* orthorhombic Sb$_{4}$Se$_{3}$S$_{3}$ (Pmc2$_{1}$), H$_{\mathrm{i}}$, in the growth regime where the defect forms most readily: ML-r2SCAN+rVV10 with HSE06 band edges (remark: further charges may be stable) formation energy with Fermi level at valence band top (charge +1) -0.01 eV